Machine-learning estimates, not calculations

tetragonal MnPd(001) deposited on cubic HfN(100) / surrogate r2SCAN+rVV10 / interface separation energy 2.73 J m⁻²
Cmcm ZrGe2(010) on P63/mmc Zr(10-11) / surrogate r2SCAN+rVV10 / interface separation energy 3.9 J m⁻²